ML-DFT-r2SCAN predicts that Sc3TiZr4 (Pmm2) has a R at λ = 633 nm of 56.8 %. ML-DFT-r2SCAN gives the Li-Mo-Ga compound LiMo2Ga3 (P4132) a N(EF) of 0.336 per eV per atom. ML-r²SCAN+U shifted to the HSE06 gap predicts that the lutetium plutonium oxide LuPuO4 (R-3m) has a refractive index for 589 nm light polarised normal to the c axis of 2.65. ML-DFT-HSE06 predicts that Li2Zn3Sn3O4N4 (P-4) has a predicted minimum direct energy gap of 1.86 eV. ML-DFT-r2SCAN gives BeZn8Cd3Hg4S16 (Pm) a highest longitudinal piezoelectric charge constant d of 5.1 pC/N. ML-DFT-r2SCAN gives the Pt-Au-Ga compound PtAu6Ga (Amm2) an ε2 at 3 eV excluding the intraband (Drude) term of 9.5. ML-DFT-r2SCAN predicts that the Ba-Sn-Zn compound Ba3Sn2Zn4 (C2/m) has an ε2 at 1.25 eV excluding the intraband (Drude) term of 22.9. ML-r²SCAN shifted to the HSE06 gap predicts that the strontium calcium tungsten oxide SrCaW2O8 (Cm) has a refractive-index anisotropy at 589 nm of 0.050. ML-DFT-r2SCAN predicts that TiPd9Si2 (C2/m) has a minimum unscreened ħω_p over polarizations of 2.48 eV. ML-DFT-r2SCAN predicts that LiTiZn3IrO8 (R-3) (calculated at 300 K) has a median mean free path (MFP) of heat-conducting phonons of 29.2 nm. ML-r²SCAN+U gives Fe(SeO4)(OH) (C2/c) a predicted dE_g^dir/d ln V of 0.12 eV. ML-DFT-r2SCAN predicts that Sc4Mo2Si3C3 (I4/mmm) has an RMS Fermi velocity of 3.16 ×10⁵ m/s. ML-DFT-r2SCAN predicts that Ba4Mg4GeAu2 (C2/m) has a resistivity × MFP along the best axis of 22.9 ×10⁻¹⁶ Ω m². ML-r²SCAN+rVV10 predicts that C16H12Mn3N2O16 (P-1) has an energy distance to the next-lowest conduction band with the same spin orientation of 0.09 eV. ML-DFT-r2SCAN predicts that the Co-Ir-Ga compound Co2IrGa (F-43m) has a luminous transmittance of a 10 nm thick film of 18.2 %. ML-r²SCAN + SOC predicts that Bi7O5F11 (C2) has a valence-band spin splitting Δv of 6.02 meV. ML-DFT-r2SCAN predicts that Ag2Sc2GeS6 (C2/m) has a VB1–VB2 splitting of 0.175 eV. ML-DFT-r2SCAN gives Na2Pd6P (Fm-3m) a localized surface plasmon resonance quality factor −ε1/ε2 at 633 nm of 0.19. ML-DFT-r2SCAN predicts that Ti3CrO (Cmcm) has a universal anisotropy factor AU of 0.144. ML-r²SCAN + SOC predicts that Na2Li2TcO4 (C2/m) has an Eg (r2SCAN+SOC) of 1.73 eV. ML-DFT-r2SCAN gives BaSrCa2Zr4O12 (Cm) a m*_DOS (electrons) of 1.22 mₑ. ML-DFT-r2SCAN predicts that Ac3AgGeS7 (P63) has an optical anisotropy Δn of 0.021. ML-DFT-r2SCAN gives Ti2PbSi3 (Pmmn) an unscreened intraband plasma energy of 3.03 eV. ML-r²SCAN+U and HSE06 predicts that Fe5Co2O12 (P1) has an IIR of the strongest band of 2852 km/mol. ML-DFT-r2SCAN predicts that RbBe2(BO3)F2 (R32) has a lateral contraction ratio ν of 0.221. ML-r²SCAN+rVV10 gives C15H9ClMnN3O3 (P-1) an energy separation to the next conduction band of 0.03 eV. ML-r²SCAN+rVV10 gives amorphous In83As17 oxide (remark: a learned potential made the glass) an average coordination number of the cations of 5.49. ML-r²SCAN + SOC predicts that C10H12N2O11P2U (P-1) has a valence-band spin splitting Δv of 0.00 meV. ML-r²SCAN+rVV10 predicts that SrGa4O7(100) deposited on WC(10-11) has a shortest interatomic distance across the interface of 1.96 Å. ML-r²SCAN+rVV10 and r²SCAN gives Zn3In2GaBi3Te3S9 (P-1) a maximum polar-mode LO frequency ωLO of 364 1/cm. ML-r²SCAN + SOC predicts that Ca3Ti4N4O21 (C2/c) has a spin-splitting coefficient α for conduction electrons of 0.0000 eV Å. ML-r²SCAN+U gives the radium manganese iron oxide Ra4MnFe3O12 (P422) a bulk modulus divided by modulus of rigidity of 1.86.